Surrogate-model predictions

* film of rhombohedral HgIn (01-12) on anti-ThCr2Si2-type Gd2BiO2 (101): surrogate r2SCAN+rVV10 work of separation 0.8 J/m²
* film of cubic BeS (110) on cubic HfO2 (110): surrogate r2SCAN+rVV10 work of separation 1.86 J/m²
* film of fluorite-type PtIn2 (111) on rhombohedral RbLuS2 (10-14): surrogate r2SCAN+rVV10 (remark: this method failed a lab check: work of separation) work of separation 0.61 J/m²
* film of cubic NbN (100) on rhombohedral Zr3O (10-11): surrogate r2SCAN+rVV10 work of separation 2.73 J/m²
* film of face-centered cubic Pt (110) on rhombohedral NaTmS2 (10-14): surrogate r2SCAN+rVV10 (remark: this method failed a lab check: work of separation) work of separation 2.15 J/m²
* film of tetragonal TaRu (101) on cubic CoSi (100): surrogate r2SCAN+rVV10 work of separation 4.34 J/m²
* film of cubic Rb2O (111) on B3 BeTe (111)B: surrogate r2SCAN+rVV10 work of separation 1.21 J/m²
* film of cubic ZrRu (110) on rhombohedral RbSmSe2 (10-14): surrogate r2SCAN+rVV10 (remark: this method failed a lab check: work of separation) work of separation 1.5 J/m²